# ML estimates for materials that may not exist (not first-principles results)

crystal & symmetry & functional & remark & minimum lattice thermal conductivity [W/m-K] \\
\hline
CuFeTiO$_4$ & P4$_1$22 & ML-r²SCAN+U & - & 1.56 \\
Y4PbO8 & Pnma & ML-r2SCAN & - & 1.17 \\
LaRhMgF & P$\bar{6}$ & ML-r2SCAN & probably metallic, and in good metals electrons carry most of the heat & 0.676 \\
Y$_4$Mg$_3$Pd$_{13}$Au$_4$ & Pm & ML-r2SCAN & probably metallic, and in good metals electrons carry most of the heat & 0.699 \\
Gd$_3$Si$_2$O$_6$Cl$_5$ & C2/m & ML-r2SCAN & - & 0.751 \\
HfNi$_3$Sn$_2$Te$_3$Pd & P6/mmm & ML-r2SCAN & probably metallic, and in good metals electrons carry most of the heat & 0.615 \\
Hf3AuRh2 & P4/mmm & ML-r2SCAN & probably metallic, and in good metals electrons carry most of the heat & 0.555 \\
Ca2YMoO6 & P21/c & ML-r²SCAN+U & - & 1.53 \\
La2Zn10GaCu & Amm2 & ML-r2SCAN & probably metallic, and in good metals electrons carry most of the heat & 0.758 \\
Y4GaCuNi3Ag3 & P-3m1 & ML-r2SCAN & probably metallic, and in good metals electrons carry most of the heat & 0.626 \\
Cr$_8$Si$_2$B$_4$Pt$_7$ & Pbcn & ML-r2SCAN & probably metallic, and in good metals electrons carry most of the heat & 1.11 \\
Co2Ir5Pt & I4/mmm & ML-r2SCAN & probably metallic, and in good metals electrons carry most of the heat & 1.09 \\
CaBe$_3$V$_6$Sn$_2$O$_{20}$ & P2$_1$/m & ML-r²SCAN+U & - & 1.77 \\
LaCu5Si & P21/c & ML-r2SCAN & probably metallic, and in good metals electrons carry most of the heat & 0.86 \\
Y$_3$MgPd & Cmcm & ML-r2SCAN & probably metallic, and in good metals electrons carry most of the heat & 0.544 \\
HfMnOF5 & P2/m & ML-r²SCAN+U & - & 1.08 \\